compound, space group, system, method, remark, result
CaAgTaS4, Cmcm, -, ML-HSE06, -, electronic permittivity 5.0
sodium cobalt oxide Na3CoO3, "P-1, no. 2", -, ML-r2SCAN+U and HSE06, -, static dielectric constant 7
aluminum indium sulfide AlIn4S8, "F-43m, no. 216", "Al/In site exchange, charge: 0", ML-r2SCAN, -, energy to exchange two nearby atoms 0.0 eV
Ni2In/InAlAs2(001) Schottky junction, -, -, ML-r2SCAN with HSE06 band edges, this method failed a lab check, electron barrier 0.6 eV
amorphous Fe82B13Si5, -, -, ML-r2SCAN, a learned potential made the glass, formation energy 0.0 eV/atom
radium strontium selenide RaSr2Se3, "Pm, no. 6", native Se interstitial, ML-r2SCAN with HSE06 band edges, further charges may be stable, transition level above valence band (+1/0) 0.3 eV
aluminum tantalum telluride AlTa4Te8, "F-43m, no. 216", -, ML-r2SCAN+rVV10, -, plasma frequency 1.2 eV
CoAl(110)/α-silicon nitride-type Si3N4(0001), -, -, ML-r2SCAN+rVV10 with HSE06 band edges, -, electron barrier 4.0 eV
HfB2/F-terminated diamond(001) Schottky junction, -, -, ML-r2SCAN with HSE06 band edges, this method failed a lab check, electron barrier 1.0 eV
copper cobalt telluride CuCoTe6, "R-3, no. 148", -, ML-r2SCAN, -, plasma frequency 3.8 eV
zinc titanium oxide ZnTiO3, "R3c, no. 161", -, ML-r2SCAN, -, mean linear thermal expansion at 300 K 8 ppm/K
intermetallic TmZn4Be(0001) surface, "P-6m2, no. 187", -, ML-r2SCAN, -, surface energy 1.5 J/m2
Ti3SnO8, Pm, -, ML-r2SCAN, -, mean lattice thermal conductivity with one isotope of each element at 300 K by the Boltzmann equation in r2SCAN 6 W/(m K)
potassium niobium oxide KNbO3, "Cmcm, no. 63", -, ML-r2SCAN, -, electronic permittivity by r2SCAN 4.0
PdThSb, F-43m, "(311) surface, from the bulk band edges", ML-HSE06, -, ionization potential 3.8 eV
intermetallic Ca8In3NiAg10, "P2/m, no. 10", -, ML-r2SCAN, -, plasma frequency 3.6 eV
intermetallic Co6PtAl(0001) surface, "R-3m, no. 166", -, ML-r2SCAN, -, work function 4.7 eV
sodium titanium fluoride Na2TiF6, "R3, no. 146", -, ML-r2SCAN, -, static dielectric constant 5.8
intermetallic Ba4Rh3Cu, "Pmm2, no. 25", -, ML-r2SCAN, -, plasma frequency 2.0 eV
Cs5SrPaIBr10, C2, -, ML-HSE06, -, predicted band gap 3.4 eV
calcium iron selenide Ca2FeSe3, "Pnma, no. 62", -, ML-r2SCAN+rVV10, -, formation energy -1.6 eV/atom
"ZnxCd1−xSe (x = 0.1875)/In0.4375Ga0.5625As0.8125P0.1875, pseudomorphic on InP(001)", -, -, ML-HSE06 + SOC, this method failed a lab check, hole barrier from the first layer into the second -0.7 eV
K6NdTaBr2O6, P21, (100) surface, ML-r2SCAN, -, surface energy 0.3 J/m2
NiNb2O6, P42/n, -, ML-r2SCAN+U and HSE06, -, static dielectric constant 30
amorphous Si5S4Se82Te9, -, -, ML-r2SCAN+rVV10, a learned potential made the glass, formation energy 0.0 eV/atom
calcium gold hafnium oxide Ca24AuHf3O32, "P4/mmm, no. 123", -, ML-r2SCAN, -, shear modulus 66 GPa
Cu4Na3P4O2, "I4/mmm, no. 139", -, ML-r2SCAN, without LO-TO splitting, highest zone-center phonon 701 cm-1
V2MgAg2BaO8, "P-3, no. 147", substitutional Hf impurity at the Ba site, ML-HSE06, further charges may be stable, transition level above valence band (+1/0) 3.2 eV
barium tin tantalum oxide BaSnTaO6, "P42nm, no. 102", -, ML-r2SCAN, -, shear modulus 45 GPa
zinc platinum oxide Zn2Pt3O8, "R-3m, no. 166", -, ML-r2SCAN, -, electron effective mass 1.0 m_e
melt-quenched amorphous W0.39Zn0.3Ga0.23In0.08Ox, -, -, ML-r2SCAN+rVV10, a learned potential made the glass, density 5.8 g/cm³
PrRhIn, P-62m, (10-10) surface, an ML model of the study of adsorption in HSE06+D4 (starting from r2SCAN+rVV10's structures), -, adsorption energy of CO by HSE06+D4 -2.0 eV